Estimated by a model fitted to DFT

We ran surrogate HSE06 on In on C's site next to Sn on C's site in diamond (C) and found that its energy released by the reaction In_C(-1) + Sn_C(0) → In_C–Sn_C(-1) is -2.12 eV.
We ran estimated HSE06 on interstitial Co immediately neighbouring Ti substituting for Zn in InGaZnO4 [P2/m] (an ordered alloy) and found that its binding energy of the pair in charge state +5 is -1.67 eV.
We ran surrogate HSE06 on a silicon vacancy beside sulfur on the nitrogen site in sinoite (Si2N2O) and found that its binding energy (positive if they attract) (S_N(+1) + v_Si(-2) → S_N–v_Si(-1)) is 4.17 eV.
We ran ML-estimated HSE06 on As on O's site next to Fe on Ti's site in tetragonal SrTiO3 and found that its binding energy (positive if they attract) (As_O(+7) + Fe_Ti(+1) → As_O–Fe_Ti(+8)) is 0.24 eV.
We ran ML-estimated HSE06 on Fe at an interstitial site in the first coordination shell of one Na atom in an interstitial position in α-quartz SiO2 [P3221] and found that its defect-pair binding energy for Fe_i(+1) + Na_i(+1) → Fe_i–Na_i(+2) is -1.05 eV.
We ran ML-estimated HSE06 on the H interstitial adjacent to Li at an interstitial site in rhombohedral LaAlO3 and found that its stabilization energy of the pair in H_i(+1) + Li_i(+1) → H_i–Li_i(+2) is 0.04 eV.
We ran ML-estimated HSE06 on Sr on Be's site next to interstitial Li in wurtzite BeO and found that its binding energy with pair and constituents neutral is 0.88 eV.
When the K-on-In substitution immediately neighbouring a single Te atom replacing As in In0.5Ga0.5As, with In and Ga in alternate (001) planes (the real alloy is mostly random) is calculated with surrogate HSE06, the binding energy for all-neutral constituents is 0.98 eV.
We ran ML-HSE06 on a single Cu interstitial next to Ag substituting for Ge in zinc-blende SiGe [F-43m] (an ordered alloy) and found that its charge-neutral pair binding energy is 1.48 eV.
When a single Te atom replacing N as a nearest neighbour of an extra C atom between lattice sites in w-AlN is calculated with ML-estimated HSE06, the binding energy (positive if they attract) (Te_N(+1) + C_i(0) → Te_N–C_i(+1)) is 0.86 eV.
We ran ML-estimated HSE06 on a complex of Hf in place of one C atom and Mn substituting for C in 3C-SiC and found that its pair binding energy at total charge 0 is 0.55 eV.
When gallium replacing a silicon atom next to magnesium at a silicon site in β-Si3N4 [P63/m] is calculated with ML-estimated HSE06, the charge-conserving binding energy for Ga_Si(-1) + Mg_Si(-2) → Ga_Si–Mg_Si(-3) is -1.4 eV.
We ran ML-HSE06 on Al on Ge's site next to O on Ge's site in germanium and found that its Fermi-level-dependent binding energy at the valence band's top is 1.57 eV.
We ran ML-HSE06 on a Re_Ga substitution paired with a Ti_Ga substitution in zinc-blende GaAs and found that its complex binding energy with E_F at the valence band's top is -0.43 eV.
We ran ML-HSE06 on interstitial Na next to interstitial vanadium (V, which isn't a vacancy) in wurtzite GaN [P63mc] and found that its pairing energy (Fermi energy at the conduction band edge, energy released on pairing) is 0.45 eV.
When interstitial oxygen beside a strontium atom occupying a zirconium site in baddeleyite (ZrO2) is calculated with ML-estimated HSE06, the charge-conserving binding energy for Sr_Zr(0) + O_i(0) → Sr_Zr–O_i(0) is 1.5 eV.
We ran ML-predicted HSE06 on the 1NN complex of the Y-on-In substitution with the Sc-on-In substitution in bixbyite In2O3 and found that its energy lowering upon pairing, Sc_In(0) + Y_In(0) → Sc_In–Y_In(0) is 0.05 eV.
We ran surrogate HSE06 on Si on the Ga site paired with a C atom at an interstitial site in monoclinic Ga2O3 and found that its Fermi-level-dependent binding energy at the conduction band's bottom is 0.16 eV.
When substitutional P on the Hf sublattice paired with Si substituting for Hf in monoclinic HfO2 is calculated with estimated HSE06, the binding energy (positive if they attract) (P_Hf(+1) + Si_Hf(0) → P_Hf–Si_Hf(+1)) is 0.92 eV.
We ran surrogate HSE06 on the Lu_Y-Mn_i pair in cubic Y2O3 and found that its pair binding energy for a Fermi level at mid-gap is 0.16 eV.
We ran ML-estimated HSE06 on a Mo atom occupying a Hf site paired with S on the O site in hafnon (HfSiO4) and found that its reaction energy gain for Mo_Hf(-2) + S_O(0) → Mo_Hf–S_O(-2) is 1.15 eV.
We ran ML-predicted HSE06 on the C_Cu-Cl_O complex in cuprite Cu2O and found that its Fermi-level-dependent binding energy at the conduction band's bottom is 0.86 eV.
We ran ML-HSE06 on the first-neighbour pair formed by substitutional Ga on the O site and the Si-on-Zn substitution in zincite (ZnO) and found that its binding energy, neutral complex from neutral partners is 3.24 eV.
We ran ML-HSE06 on P occupying one Mg site paired with one Sc atom in place of a host Mg atom at nearest-neighbour distance in rock-salt MgO and found that its binding energy of the neutral pair is 1.97 eV.